This document contains no calculations or measurements, only machine-learned estimates of what each named method would give. Some random noise has been added.

The ML-predicted r2SCAN data give the segregation energy (negative when the best interface site is more stable than a site inside the semiconductor) for S at an interstitial site at the interface of amorphous Ti0.8B0.2O1.63N0.18 on SiGe(001) (remark: an idealized interface; a learned potential made the glass) as -1.44 eV.
Property: segregation energy (negative when the best interface site is more stable than a site inside the semiconductor); system: YGa6 on SiGe(001) with one Mg atom in place of a host Si atom at the interface (remark: an idealized interface); ML-predicted r2SCAN value: about -1.6 eV.
The ML-predicted r2SCAN data give the segregation energy for a single Al atom replacing Si at the amorphous Ga2O3/Si3Ge(001) interface (remark: an idealized interface; a learned potential made the glass) as -0.70 eV.
The ML-predicted r2SCAN segregation energy for the Se-on-Si substitution at the interface that Si(001) forms with Tl (hcp) (remark: an idealized interface) is -2.57 eV.
ML-predicted r2SCAN puts the minimum segregation energy (interface minus semiconductor interior, at the most favourable site) for interstitial Zn at the boundary between Ge(001) and a film of amorphous Lu2O3 (remark: an idealized interface; a learned potential made the glass) at -1.98 eV.
In the ML-predicted r2SCAN description of the Sb-on-Si substitution at the junction of Y3Si5 and SiGe(110) (remark: an idealized interface), the interface segregation energy (lowest-energy interface site minus semiconductor bulk site) is -1.1 eV.
In ML-predicted r2SCAN, the segregation energy (minimum dopant energy over interface sites minus its energy within the semiconductor) associated with substitutional Sn placed at the Sr5Ge3-on-Si(110) interface (remark: an idealized interface) is -1.1 eV.
System: an interstitial B atom at the Si(110) face beneath a layer of PtSn4 (remark: an idealized interface); functional: ML-predicted r2SCAN; interfacial dopant segregation energy: -3.5 eV.
The ML-predicted r2SCAN result for the best-site segregation energy of substitutional Al on the Si site at the buried interface of EuSi2-covered Si(001) (remark: an idealized interface) is -0.9 eV.
What does ML-predicted r2SCAN give for the interface segregation energy of interstitial Cu at the interface of Ge(001) with an overlayer of amorphous PrYO3 (remark: an idealized interface; a learned potential made the glass)? -1.3 eV.
ML-predicted r2SCAN predicts the segregation energy for Al on a host lattice site located at the Ge(001)/LaGa2 boundary (remark: an idealized interface) to be -0.55 eV.
Checked the ML-predicted r2SCAN best-site segregation energy for an interface between Nb3Ge (A15) and SiGe(110) containing one C atom in place of a host Si atom (remark: an idealized interface) and got about -1.8 eV.
ML-predicted r2SCAN | the F_i defect in the interfacial region of RhSi (FeSi type)/Si(001) (remark: an idealized interface) | segregation energy (dopant energy at the best interface site minus that inside the semiconductor) | about -1.6 eV
